Compound; Space group; Functional; Result
Ba3Ta2CrO9; P-3m1; ML-r2SCAN+U; vibrational Helmholtz energy A_vib at 200 K 44 meV/atom
C15H11ClO; P-1; ML-r2SCAN + SOC; conduction-electron spin splitting 0 meV
Sc4AlGeN2; P-6m2; ML-r²SCAN; width of the energy range where the principal components of Re ε differ in sign 0.00 eV
Ba3TaN3Cl2; P6_3cm; ML-r2SCAN shifted to the HSE06 gap; direct-transition absorption onset at α = 10 × 10⁴ cm⁻¹ 4.0 eV